Estimated by a model fitted to DFT

## 4H-silicon carbide, silicon-bismuth pair (Si_C–Bi_Si)
surrogate HSE06 results
association energy (energy released on pairing) for Fermi level at the conduction band minimum: 0.28 eV